Machine-learning estimates, not calculations

| Formula | Functional | Remark | Result |
|---|---|---|---|
| Ca2Ge(001)/AlN(10-10) interface | estimated r2SCAN+rVV10 | - | interface separation energy 1.64 J m⁻² |
| WB2(0001)/Pd7Se4(110) interface | estimated r2SCAN+rVV10 | - | interface separation energy 4.12 J m⁻² |
| ZrNi3(10-10)/PtSb(10-10) interface | estimated r2SCAN+rVV10 | - | interface separation energy 2.49 J m⁻² |
| LiPd(0001)/Mg(0001) interface | estimated r2SCAN+rVV10 | - | interface separation energy 2.61 J m⁻² |
| Ti8C5(01-15)/BaAg5(0001) interface | estimated r2SCAN+rVV10 | - | interface separation energy 2.25 J m⁻² |
| MoB2(10-14)/TaNi2(112) interface | estimated r2SCAN+rVV10 | - | interface separation energy 4.55 J m⁻² |
| La(111)–rock salt-type NbC(110) interface | estimated r2SCAN+rVV10 | this method has passed no lab check, and failed one on pairs that react | work of interfacial separation per unit area 3.84 J m⁻² |
| cubic GaN(100)/Cu2CdSiTe4(001) interface | estimated r2SCAN+rVV10 | - | interface separation energy 1.77 J m⁻² |
| P63/mmc BaNiO3(10-10) on P-3m1 Ba3MgNb2O9(0001) | estimated r2SCAN+rVV10 | - | interface separation energy 1.61 J m⁻² |
| KBiS2(10-14)/ZnGa2O4(100) interface | estimated r2SCAN+rVV10 | - | interface separation energy 0.95 J m⁻² |
| Bi4Se3(0001)/SrAgP(0001) interface | estimated r2SCAN+rVV10 | this method failed a lab check: work of separation | interface separation energy 0.96 J m⁻² |
| CuS2(110)/Ti5Se4(100) interface | estimated r2SCAN+rVV10 | - | interface separation energy 1.57 J m⁻² |
| Mo3Si(100)/Os(0001) interface | estimated r2SCAN+rVV10 | - | interface separation energy 5.02 J m⁻² |
| bcc W(110)/Co2FeAl(100) interface | estimated r2SCAN+rVV10 | - | interface separation energy 5.16 J m⁻² |
| P-4m2 HgCdTe2(100) [zincblende (110)] on F-43m YNiSb(100) | estimated r2SCAN+rVV10 | - | interface separation energy 1.2 J m⁻² |
| Cs(110)/Y5Ge3(10-10) interface | estimated r2SCAN+rVV10 | - | interface separation energy 0.69 J m⁻² |
| Pm-3m YbIn(110) on P6/mmm LaZn5(0001) | estimated r2SCAN+rVV10 | - | interface separation energy 2.31 J m⁻² |
| ScS(100)/TiAl(101) interface | estimated r2SCAN+rVV10 | - | interface separation energy 1.68 J m⁻² |
| TiAl3(101)/In2Si2O7(110) interface | estimated r2SCAN+rVV10 | this method failed a lab check: work of separation | interface separation energy 2.65 J m⁻² |
| CuAu(001)/Pd(111) interface | estimated r2SCAN+rVV10 | - | interface separation energy 3.92 J m⁻² |
| Ta2C(0001)/LuPd(111) interface | estimated r2SCAN+rVV10 | - | interface separation energy 3.46 J m⁻² |
| HgCdO2(100)/AlInN2(110) [wurtzite (10-10)] interface | estimated r2SCAN+rVV10 | - | interface separation energy 1.48 J m⁻² |
| bcc W(110)/RbNdO2(10-14) interface | estimated r2SCAN+rVV10 | this method failed a lab check: work of separation | interface separation energy 1.09 J m⁻² |
| I4/m Nb4N5(001) on Fm-3m CaO(100) | estimated r2SCAN+rVV10 | this method failed a lab check: work of separation | interface separation energy 1.3 J m⁻² |
| Fm-3m Cu(100) on P63mc CdS(10-10) | estimated r2SCAN+rVV10 | this method failed a lab check: work of separation | interface separation energy 1.41 J m⁻² |
| La(111)–SiO2(001) (α-cristobalite type) interface | estimated r2SCAN+rVV10 | this method failed a lab check: a work of adhesion's change between two substrates | work of interfacial separation per unit area 2.95 J m⁻² |
| K2SnCl6(100)/RuIn3(001) interface | estimated r2SCAN+rVV10 | - | interface separation energy 0.43 J m⁻² |
| Bi3Se4(0001)/PrB6(111) interface | estimated r2SCAN+rVV10 | - | interface separation energy 0.53 J m⁻² |
| GdVO4(100)/CaMg2N2(0001) interface | estimated r2SCAN+rVV10 | - | interface separation energy 1.02 J m⁻² |
| Pt(100)/Ba2Nb5O9(001) interface | estimated r2SCAN+rVV10 | - | interface separation energy 2.22 J m⁻² |
| ScGe2(010)/ZrB12(111) interface | estimated r2SCAN+rVV10 | - | interface separation energy 3.74 J m⁻² |
| Fm-3m Ni(100) on Pm-3m Fe4N(100) | estimated r2SCAN+rVV10 | - | interface separation energy 5 J m⁻² |